Predictions of a model fitted to DFT for possibly hypothetical materials.

1. MnFeIn2O6 in No. 160: ML-r2SCAN+U shear modulus 68 GPa
2. junction between β-(InxGa1−x)2O3 (x = 0.125) and β-(AlxGa1−x)2O3 (x = 0.75) on β-Al0.5In0.25Ga1.25O3(010): an ML model of a dielectric-dependent hybrid + SOC (remark: this method failed a lab check) electron barrier from the first layer into the second 1.66 eV
3. WSi2N4 monolayer/Os(10-10) interface: ML-r2SCAN+rVV10 unrelaxed work of separation 0.55 J/m²
4. ZrW2N3 in Cmcm, (111) surface: ML-DFT (r2SCAN) surface energy 1.97 J/m2
5. amorphous SiO2/HfO2 with an oxide layer of 75% Mo and 25% B: ML-DFT (r2SCAN) (remark: a learned potential made the glass; this method failed a lab check; the HfO2 is largely crystalline) threshold shift -0.229 V
6. CaLa2Pd9 in No. 123: ML-DFT (LDA) energy of formation -0.70 eV/atom
7. junction between KTaO3 and KxNa1−xTaO3 (x = 0.5) on SrSnO3(001): an ML model of a dielectric-dependent hybrid + SOC (remark: this method failed a lab check) electron barrier from the first layer into the second 0.12 eV
8. C9H6F3NOS in No. 4, neutral fluorine vacancy (VF), fluorine chemical potential at its upper limit: ML-DFT (r2SCAN) defect formation energy 3.73 eV
9. junction between LaScO3 and KTaO3 on PrScO3(001): an ML model of a dielectric-dependent hybrid + SOC (remark: this method failed a lab check) electron barrier from the first layer into the second -2.50 eV
10. hexagonal WN(10-10) contact to α-SeO2(100): ML-r2SCAN+rVV10 with HSE06 band edges (remark: this method failed a lab check) electron barrier 1.13 eV
11. Cd4Hg3GeF20 in No. 4: ML-r2SCAN+U mean electron mass 1.52 m_e
12. hexagonal PbI2(0001) [4H polytype]/pyrite-type RuSe2(100) heterojunction: ML-r2SCAN+rVV10 with HSE06 band edges valence offset (film less substrate) -1.02 eV
13. Ag2CdGeSe2S2 in Fmm2, (135) surface, from the bulk band edges: ML-hybrid DFT (HSE06) ionization energy 6.11 eV
14. RhSb deposited on a-HfO2, with 2 O/nm² at the interface: ML-DFT (r2SCAN) (remark: a learned potential made the glass; this method failed a lab check) effective work function 5.17 eV
15. Mg4P6N12Te in No. 186: ML-DFT (r2SCAN) hole mass 4.6 m_e
16. KAg(TeO4)2 in Pmm2: ML-DFT (r2SCAN) mean electron mass 2.05 m_e
17. Al3FeCoRu in No. 212: ML-DFT (r2SCAN) shear modulus 107 GPa
18. W9S16(023) surface in No. 63: ML-r2SCAN+rVV10 ionization energy 5.28 eV
19. Ag4HgGe2S7 in No. 9, antimony-on-germanium substitution (SbGe): ML-hybrid DFT (HSE06) (remark: further charges may be stable) transition level above valence band (+1/0) 1.09 eV
20. ordered Sn0.25Ge0.5Si0.25 in No. 122: ML-DFT (r2SCAN) mean lattice thermal conductivity with one isotope of each element at 300 K by the Boltzmann equation in r2SCAN 34 W/(m K)
21. amorphous Ni58Ge42 oxide: ML-r2SCAN with HSE06's shift (remark: a learned potential made the glass; this method failed a lab check) predicted Tauc gap 3.89 eV
22. Ti2Mn2In2O9 in No. 58: ML-r2SCAN+U predicted band gap 1.69 eV
23. Sr4Bi2O in No. 107, nitrogen-on-oxygen substitution (NO): an ML model of the study of a defect (r2SCAN+rVV10, against HSE06's band edges) (remark: further charges may be stable) defect's formation energy in mid-gap, under the growth that favours it -0.16 eV
24. junction between GaAs and InxAl1−xP (x = 0.3125) on In0.3125Al0.6875P(001): ML-HSE06 + SOC (remark: this method failed a lab check) electron barrier from the first layer into the second -0.08 eV